Machine-learning estimates, not calculations

Formula & Symmetry & System & Method & Remark & Result \\
\hline
diamond (C) & - & Cl in an interstitial position paired with N in an interstitial position & ML-HSE06 & - & E_bind for (Cl_{i}-N_{i})[+1] from Cl_{i}[+1] + N_{i}[0] (energy released on pairing) 2.75 eV \\
α-quartz GeO2 & P3_121, no. 152 & B incorporated on the Ge sublattice paired with Mg incorporated on the Ge sublattice & ML-HSE06 & shallow levels aren't counted & (+2/+1) CTL above the VBM 0.39 eV \\
C54 TiSi2 & - & Ba–vacancy pair moving on the Ti sublattice & ML-r2SCAN & - & migration barrier 3.93 eV \\
monoclinic HfO2 & - & O vacancy paired with N in an interstitial position & ML-predicted HSE06 & - & E_bind for Fermi level at the host's own trapped hole's level (energy released on pairing) -0.52 eV \\
low quartz (SiO2) & - & As incorporated on the O sublattice paired with a Si vacancy & ML-HSE06 & - & E_bind for (As_{O}-V_{Si})[+2] from As_{O}[+2] + V_{Si}[0] (energy released on pairing) 9.72 eV \\
monoclinic Ga2O3 & - & C incorporated on the Ga sublattice paired with Mg incorporated on the Ga sublattice & ML-predicted HSE06 & - & E_bind for Fermi level at the host's own trapped hole's level (energy released on pairing) 0.57 eV \\
Cu2O & Pn-3m, no. 224 & In incorporated on the Cu sublattice paired with N in an interstitial position & ML-HSE06 & - & E_bind for (In_{Cu}-N_{i})[+1] from In_{Cu}[+1] + N_{i}[0] (energy released on pairing) 0.29 eV \\
hexagonal La2O3 & P-3m1 & Al on La's site next to As on La's site & surrogate HSE06 & - & E_bind for (Al_{La}-As_{La})[+2] from Al_{La}[0] + As_{La}[+2] (energy released on pairing) 0.49 eV \\